Output of a DFT surrogate for real and hypothetical materials (not first-principles results):

Task: estimate the ML-r²SCAN+rVV10 result for a-Ta–Si–Sr–O (22 at.% Ta, 6.1 at.% Si, 2.4 at.% Sr and 69.5 at.% O) (remark: a learned potential made the glass).
Answer: Young's modulus 81 GPa

Task: estimate the ML-r²SCAN+rVV10 with HSE06 band edges result for the tin(100)/magnesium silicon nitride (010) (β-NaFeO2 structure) interface.
Answer: φBn 2.84 eV

Q: What does ML-r2SCAN give for a (121) slab of In3TaTi6 in P2_1/m?
A: The work function Φ is 4.29 eV.

Q: What does ML-r²SCAN+rVV10 give for a dilute Si solute in tellurium in Cmce?
A: The ΔH_sol (elemental solute reference) is 0.37 eV.

Q: What does ML-HSE06 with spin–orbit coupling give for an In0.6875Al0.0625Ga0.25As/indium arsenide heterostructure, pseudomorphic on GaAs(110) (remark: this method failed a lab check)?
A: The conduction band step from In0.6875Al0.0625Ga0.25As to InAs is -0.19 eV.

Task: estimate the ML-HSE06 result for Th2Be4PN7 in P-1.
Answer: predicted bandgap 3.20 eV

Q: What does ML-r²SCAN+rVV10 give for a (10-14) slab of InPZn in R-3m?
A: The work function Φ is 4.16 eV.

Task: estimate the ML-r2SCAN result for the RhZr–amorphous silica interface (remark: a learned potential made the glass).
Answer: ideal work of separation with unrelaxed surfaces 2.10 J/m2

Q: What does ML-r2SCAN give for Al2CaGa4Y in P-6m2?
A: The bulk modulus K is 64 GPa.

Q: What does ML-HSE06 with spin–orbit coupling give for a Si0.03125Ge0.96875/Si0.1875Ge0.8125 heterostructure, pseudomorphic on GaAs(110) (remark: this method failed a lab check)?
A: The valence band step from Si0.1875Ge0.8125 to Si0.03125Ge0.96875 is 0.10 eV.

Task: estimate the ML-RPBE result for the (10-1) surface of Cu2Ga2GeSnS8 in C2.
Answer: O adsorption energy (RPBE) 1.62 eV

Q: What does ML-r2SCAN give for the Ni(Zr) alloy at 400 K?
A: The grain-boundary segregation free energy ΔG_seg is -1.16 eV.